Machine-learning estimates, not calculations

formula & theory & remark & result \\
\hline
Cu(001)/Ti$_2$N(111) & ML-r²SCAN+rVV10 & this method has passed no lab check, and failed one on pairs that react & ideal work of separation (W$_{sep}$) 2.85 J/m2 \\
CaSnO$_3$(100) [Pnma] deposited on MgGeP$_2$(110) [I$\bar{4}$2d] & ML-r²SCAN+rVV10 & - & separation work 1.51 J/m2 \\
V$_3$Si(110) [Pm$\bar{3}$n] deposited on SnS$_2$(0001) [P$\bar{3}$m1] & ML-r²SCAN+rVV10 & this method failed a lab check: work of separation & separation work 4.47 J/m2 \\
P6222 NbSi2(0001) on Fm-3m AgBr(111) & ML-r²SCAN+rVV10 & this method failed a lab check: work of separation & separation work 1.36 J/m2 \\
ScPd$_3$(100) [Pm$\bar{3}$m] deposited on VRh$_3$(111) [Pm$\bar{3}$m] & ML-r²SCAN+rVV10 & - & separation work 4.1 J/m2 \\
ScPd$_3$(110) [Pm$\bar{3}$m] deposited on CoAl$_2$O$_4$(110) [Fd$\bar{3}$m] & ML-r²SCAN+rVV10 & this method failed a lab check: work of separation & separation work 2.41 J/m2 \\
Ti$_3$Se$_4$(10$\bar{1}$0) [P6$_3$/m] deposited on IrF$_3$(01$\bar{1}$2) [R$\bar{3}$c] & ML-r²SCAN+rVV10 & this method failed a lab check: work of separation & separation work 1.91 J/m2 \\
Nb$_3$Se$_4$(10$\bar{1}$0) [P6$_3$/m] deposited on GaF$_3$(10$\bar{1}$4) [R$\bar{3}$c] & ML-r²SCAN+rVV10 & this method failed a lab check: work of separation & separation work 1.21 J/m2 \\
Mg(0001) [P6$_3$/mmc] deposited on MoO$_2$(10$\bar{1}$) [P2$_1$/c] & ML-r²SCAN+rVV10 & - & separation work 2.22 J/m2 \\
Fddd TiGe2(111) on P63/mmc Ti2AlC(0001) & ML-r²SCAN+rVV10 & - & separation work 3.78 J/m2 \\
TmTl(100) [Pm$\bar{3}$m] deposited on HfB$_2$(11$\bar{2}$0) [P6/mmm] & ML-r²SCAN+rVV10 & - & separation work 3.47 J/m2 \\
P-1 Mg2V2O7(001) on P-4m2 AlInP2(100) [zincblende (110)] & ML-r²SCAN+rVV10 & - & separation work 0.93 J/m2 \\
TiSe$_2$(0001) [P$\bar{3}$m1] deposited on Cu$_3$Sn(100) [Pmmn] & ML-r²SCAN+rVV10 & - & separation work 0.7 J/m2 \\
SrTl(111) [Pm$\bar{3}$m] deposited on ZrO$_2$(210) [Pca2$_1$] & ML-r²SCAN+rVV10 & this method failed a lab check: work of separation & separation work 1.45 J/m2 \\
Nb(110)/NiSi$_2$(111) & ML-r²SCAN+rVV10 & this method has passed no lab check, and failed one on pairs that react & ideal work of separation (W$_{sep}$) 3.63 J/m2 \\
HfH$_2$(101) [I4/mmm] deposited on PtSi(011) [Pnma] & ML-r²SCAN+rVV10 & - & separation work 2.55 J/m2 \\
FePt(001) [P4/mmm] deposited on Lu$_2$Ti$_2$O$_7$(100) [Fd$\bar{3}$m] & ML-r²SCAN+rVV10 & this method failed a lab check: work of separation & separation work 1.66 J/m2 \\
NiAs(10$\bar{1}$0) [P6$_3$/mmc] deposited on NbN(10$\bar{1}$2) [P$\bar{6}$m2] & ML-r²SCAN+rVV10 & - & separation work 3.3 J/m2 \\
Cmcm V2B3(010) on Pm-3m ThRh3(100) & ML-r²SCAN+rVV10 & - & separation work 7.15 J/m2 \\
Zr(0001) on MgF2(101) (rutile structure) & ML-r²SCAN+rVV10 & this method failed a lab check: a work of adhesion's change between two substrates & ideal work of separation (W$_{sep}$) 1.17 J/m2 \\
CoPt(001) [P4/mmm] deposited on ZnAl$_2$Se$_4$(001) [I$\bar{4}$] & ML-r²SCAN+rVV10 & this method failed a lab check: work of separation & separation work 1.83 J/m2 \\
RuO$_2$(101) [P4$_2$/mnm] deposited on YRh$_2$(111) [Fd$\bar{3}$m] & ML-r²SCAN+rVV10 & - & separation work 4 J/m2 \\
P4/mmm Sr2Nb5O9(001) on P4/mbm V3B2(100) & ML-r²SCAN+rVV10 & - & separation work 3 J/m2 \\
SrF$_2$(111) [Fm$\bar{3}$m] deposited on InS(010) [Pnnm] & ML-r²SCAN+rVV10 & - & separation work 0.33 J/m2 \\
TbMg(100) [Pm$\bar{3}$m] deposited on Sr$_3$P$_2$O$_8$(0001) [R$\bar{3}$m] & ML-r²SCAN+rVV10 & this method failed a lab check: work of separation & separation work 1.19 J/m2 \\
Fm-3m Al(110) on Pnma BaBr2(001) & ML-r²SCAN+rVV10 & this method failed a lab check: work of separation & separation work 0.34 J/m2 \\
BaSnO$_3$(100) [Pm$\bar{3}$m] deposited on LiI(100) [Fm$\bar{3}$m] & ML-r²SCAN+rVV10 & - & separation work 1.21 J/m2 \\
Cu$_3$Au(111)/Ti-terminated PbTiO$_3$(100) & ML-r²SCAN+rVV10 & this method failed a lab check: a work of adhesion's change between two substrates & ideal work of separation (W$_{sep}$) 0.98 J/m2 \\
C2/m Sr2Ru3O10(100) on Fm-3m Rh(100) & ML-r²SCAN+rVV10 & - & separation work 1.92 J/m2 \\
Ti$_2$N(111) [P4$_2$/mnm] deposited on AuSn(10$\bar{1}$0) [P6$_3$/mmc] & ML-r²SCAN+rVV10 & - & separation work 2.69 J/m2 \\
Al(111) [Fm$\bar{3}$m] deposited on PbBr$_2$(100) [Pnma] & ML-r²SCAN+rVV10 & this method failed a lab check: work of separation & separation work 0.31 J/m2 \\
InTe(111) [Fm$\bar{3}$m] deposited on Bi$_2$Te$_3$(0001) [R$\bar{3}$m] & ML-r²SCAN+rVV10 & this method failed a lab check: work of separation & separation work 0.54 J/m2 \\